Be solute in Pt at 450 K by ML-r2SCAN => GB segregation free energy -0.41 eV
CaCoO$_5$Pr$_2$ [I4/mcm, No. 140], 300 K by ML-r2SCAN => κ$_L$ (isotopically pure) 2.10 W m⁻¹ K⁻¹
tantalum nitride (110)/single-layer bismuth oxyiodide junction by ML-r2SCAN+rVV10 with HSE06 band edges (remark: this method failed a lab check) => Schottky barrier Φ$_n$ -0.67 eV
a-La-Al-O-N (cation ratio La:Al = 52:48, N/(N+O) = 0.5) by ML-r2SCAN with HSE06's shift (remark: a learned potential made the glass; this method failed a lab check) => predicted Tauc-plot optical bandgap 3.28 eV
Sb3AsSe6 [R3], (0001) surface, from the bulk band edges by ML-r2SCAN => ionisation energy 5.21 eV
a-Si–As–Se (16 at.% Si, 61 at.% As and 23 at.% Se) by ML-r2SCAN+rVV10 (remark: a learned potential made the glass) => tensile modulus 23.5 GPa
a-Si–Sb–Te–Se (7 at.% Si, 10 at.% Sb, 37 at.% Te and 46 at.% Se) by ML-r2SCAN+D3 (remark: a learned potential made the glass) => energy of formation (E$_{form}$) -0.06 eV/atom
Mg$_4$O$_9$Sb$_2$ [P$\bar{3}$c1, No. 165] by ML-HSE06, on the structure from r2SCAN => high-frequency dielectric constant (HSE06) 3.29
stack of two HfZrS$_4$ monolayers by ML-r2SCAN+rVV10 (remark: this method failed a lab check) => W$_{sep}$ 0.274 J/m²
Br$_4$NbRbTe [P4/n, No. 85], (1 1 0) slab by ML-r2SCAN => ionisation energy 5.96 eV
AlGa$_5$N$_{10}$Zr$_3$ [P$\bar{4}$m2, No. 115] by ML-r2SCAN => heat of formation -1.06 eV/atom
Ba$_6$BrClIN$_3$ [P2, No. 3] by ML-r2SCAN+rVV10 => predicted bandgap 1.19 eV